Machine-learning estimates, not calculations

cubic Co2MnSi (211) deposited on tetragonal CuGaS2 (110) / surrogate r²SCAN+rVV10 (remark: this method failed a lab check: work of separation) / work of separation: 1.66 J/m²
tetragonal BiOBr (001) deposited on rhombohedral NaRhO2 (10-14) / surrogate r²SCAN+rVV10 / work of separation: 0.5 J/m²
tetragonal NbPd3 (112) deposited on hexagonal Tb (10-10) / surrogate r²SCAN+rVV10 / work of separation: 3.37 J/m²
hexagonal PtSn (10-10) deposited on hexagonal TaSi2 (0001) / surrogate r²SCAN+rVV10 / work of separation: 2.07 J/m²
P6/mmm LaCu2(10-11) on P63/mmc Nb4AlC3(0001) / surrogate r²SCAN+rVV10 / work of separation: 3.04 J/m²
WC-type ZrTe (10-11) deposited on tetragonal NiSi3P4 (102) / surrogate r²SCAN+rVV10 (remark: this method failed a lab check: work of separation) / work of separation: 2.06 J/m²
tetragonal Ta5Ge3 (110) deposited on rhombohedral B6P (0001) / surrogate r²SCAN+rVV10 (remark: this method failed a lab check: work of separation) / work of separation: 4.12 J/m²
tetragonal NbRu (101) deposited on orthorhombic Sr2Si (010) / surrogate r²SCAN+rVV10 (remark: this method failed a lab check: work of separation) / work of separation: 2.34 J/m²